Machine-learning estimates, not calculations

Calculations on I41md NbP(001) on P-4m2 InGaAs2(100) [zincblende (110)] with ML-r2SCAN+rVV10 (remark: this method failed a lab check: work of separation) yield a W<sub>sep</sub> of 2.8 J/m².